Approximate values from a learned model for materials that may not exist (not simulated directly):

Fd-3m SrPd2(100) on P2/c InNbO4(010) | ML-r2SCAN+rVV10 with HSE06 band edges (remark: this method failed a lab check) | electron barrier: 1.21 eV
I-4 BAsO4 (100) contacted by P-6m2 WC (10-10) | ML-r2SCAN+rVV10 with HSE06 band edges (remark: this method failed a lab check) | electron barrier: 1.56 eV
I4/mcm TlInSe2 (100) contacted by R-3m PdCoO2 (0001) | ML-r2SCAN+rVV10 with HSE06 band edges (remark: this method failed a lab check) | electron barrier: 0.22 eV
Pnma Ru4Si3(010) on Fm-3m CrN(100) | ML-r2SCAN+rVV10 with HSE06 band edges (remark: this method failed a lab check) | electron barrier: 0.45 eV
C2/c SrGa4O7 (100) contacted by C2/m Ni3Sn4 (20-1) | ML-r2SCAN+rVV10 with HSE06 band edges (remark: this method failed a lab check) | electron barrier: 1.41 eV
P42/m PdS (110) contacted by Cmcm SrSn (001) | ML-r2SCAN+rVV10 with HSE06 band edges (remark: this method failed a lab check) | electron barrier: -0.23 eV
P63/mcm Ti5Si3(10-10) on Fm-3m PbSe(100) | ML-r2SCAN+rVV10 with HSE06 band edges (remark: this method failed a lab check) | electron barrier: -0.13 eV
R-3m RbSmS2 (10-14) contacted by P63/mmc Ti3Al (0001) | ML-r2SCAN+rVV10 with HSE06 band edges (remark: this method failed a lab check; 4f levels left out) | electron barrier: 0.26 eV
F-43m GaP (110) contacted by I4/mmm WSi2 (110) | ML-r2SCAN+rVV10 with HSE06 band edges (remark: this method failed a lab check) | electron barrier: 1.23 eV
P63mc ZnO (0001)A contacted by Fm-3m Pt (110) | ML-r2SCAN+rVV10 with HSE06 band edges (remark: this method failed a lab check) | electron barrier: 0.75 eV
I41/a BaMoO4 (101) contacted by Fm-3m Ag (111) | ML-r2SCAN+rVV10 with HSE06 band edges (remark: this method failed a lab check) | electron barrier: 1.97 eV
P63/mmc MoTe2 (0001) contacted by I41/amd Zr9S2 (001) | ML-r2SCAN+rVV10 with HSE06 band edges (remark: this method failed a lab check) | electron barrier: 0.40 eV
I41/amd SrCu2O2 (100) contacted by Pm-3m TiTc (110) | ML-r2SCAN+rVV10 with HSE06 band edges (remark: this method failed a lab check) | electron barrier: 1.13 eV
Fm-3m SrO (100) contacted by Fm-3m ErAs (100) | ML-r2SCAN+rVV10 with HSE06 band edges (remark: this method failed a lab check; 4f levels left out) | electron barrier: 1.72 eV
P6/mmm LaGa2(0001) on Fm-3m LiCl(100) | ML-r2SCAN+rVV10 with HSE06 band edges (remark: this method failed a lab check) | electron barrier: 2.30 eV
P63/mmc Zr(10-10) on P-1 In4Sn3O12(001) | ML-r2SCAN+rVV10 with HSE06 band edges (remark: this method failed a lab check) | electron barrier: -0.75 eV
Pbcn MgNb2O6 (110) contacted by R32 Ni3Se2 (10-11) | ML-r2SCAN+rVV10 with HSE06 band edges (remark: this method failed a lab check) | electron barrier: 1.42 eV
P63/mcm Zr5Si3(0001) on Cmcm InPO4(011) | ML-r2SCAN+rVV10 with HSE06 band edges (remark: this method failed a lab check) | electron barrier: 0.87 eV
Fddd InOF (101) contacted by P-3m1 Ti2O (0001) | ML-r2SCAN+rVV10 with HSE06 band edges (remark: this method failed a lab check) | electron barrier: -0.36 eV
P-3m1 SnS2 (0001) contacted by Fm-3m LaMg3 (111) | ML-r2SCAN+rVV10 with HSE06 band edges (remark: this method failed a lab check) | electron barrier: 0.42 eV
Im-3m Ta(100) on Pm-3m RbMnF3(110) | ML-r2SCAN+rVV10 with HSE06 band edges (remark: this method failed a lab check) | electron barrier: 2.22 eV
Pm-3m RbCaF3 (110) contacted by P63/mmc Ru (0001) | ML-r2SCAN+rVV10 with HSE06 band edges (remark: this method failed a lab check) | electron barrier: 3.02 eV
Im-3m W(110) on P63mc GaN(10-10) | ML-r2SCAN+rVV10 with HSE06 band edges (remark: this method failed a lab check) | electron barrier: 1.05 eV
P42/mnm RuO2(100) on P-3m1 CaMg2Bi2(0001) | ML-r2SCAN+rVV10 with HSE06 band edges (remark: this method failed a lab check) | electron barrier: 1.00 eV